LaCuO2 (P4/mmm, tetragonal) was studied in ML-DFT-r2SCAN, where its intraband plasma frequency equals 1.90 eV.
V3Pt on β-Ga2O3(-201) was studied in ML-r2SCAN with HSE06 band edges (remark: this method failed a lab check), where its n-SBH equals -0.16 eV.